Values estimated by a neural network for known or invented materials.

Q: What does ML-DFT-r2SCAN give for InGaSb2 (R3m)?
A: The ωLO,max is 213 cm^-1.

Task: estimate the ML-DFT-r2SCAN result for B₂BaO₈Si₂ (#2).
Answer: ωLO,max 1237 cm^-1

Task: estimate the ML-DFT-r2SCAN result for the lanthanum yttrium selenide La₁₁Y₅Se₂₄ (#5).
Answer: ωLO,max 230 cm^-1

Q: What does ML-r2SCAN+U and PBEsol+U give for Ba5Sb2O10 (Cc)?
A: The ωLO,max is 707 cm^-1.

Q: What does ML-DFT-r2SCAN give for the strontium gallium tungsten oxide Sr₃Ga₂WO₉ (#164)?
A: The ωLO,max is 813 cm^-1.

Q: What does ML-r2SCAN+rVV10 and r2SCAN give for Cd₂Cl₂P₃Sb (#5)?
A: The ωLO,max is 437 cm^-1.

Q: What does ML-DFT-r2SCAN give for CdO₇OsRh₂Ti (#5)?
A: The ωLO,max is 701 cm^-1.

Task: estimate the ML-DFT-r2SCAN result for Cl₁₀Dy₂F₅Ho₃ (#41).
Answer: ωLO,max 478 cm^-1

Q: What does ML-DFT-r2SCAN give for the thallium tungsten oxide Tl₆WO₆ (#148)?
A: The ωLO,max is 720 cm^-1.

Task: estimate the ML-r2SCAN+rVV10 and r2SCAN result for the cesium lithium antimonide Cs₂LiSb (#63).
Answer: ωLO,max 377 cm^-1

Task: estimate the ML-r2SCAN+U and HSE06 result for C₂CeO₆Rb (#15).
Answer: ωLO,max 1610 cm^-1

Q: What does ML-r2SCAN and r2SCAN+rVV10 give for the tantalum iridium arsenide Ta₄Ir₅As₅ (#217)?
A: The ωLO,max is 271 cm^-1.